| formula | functional | remark | result |
|---|---|---|---|
| LaAlO3/NaNbO3 on BaSnO3(001) | an ML model of a dielectric-dependent hybrid with spin–orbit coupling | this method failed a lab check | valence band offset ΔE_v (positive if lower in NaNbO3) -0.1 eV |
| β-In0.25Ga1.75O3/β-Al1.5In0.5O3 on β-Al0.5In0.5GaO3(001) | an ML model of a dielectric-dependent hybrid with spin–orbit coupling | this method failed a lab check | valence band offset ΔE_v (positive if lower in β-Al1.5In0.5O3) 0.3 eV |
| interface of YxBi1−xScO3 (x = 0.5) with LaScO3, (001) orientation, at the in-plane lattice constant of KTaO3 | an ML model of a dielectric-dependent hybrid with spin–orbit coupling | this method failed a lab check | valence band offset ΔE_v (positive if lower in LaScO3) 0.9 eV |
| interface of β-Ga2O3 with β-Al0.25In0.5Ga1.25O3, (−201) orientation, at the in-plane lattice constant of β-Al0.25In0.5Ga1.25O3 | an ML model of a dielectric-dependent hybrid with spin–orbit coupling | this method failed a lab check | valence band offset ΔE_v (positive if lower in β-Al0.25In0.5Ga1.25O3) -0.2 eV |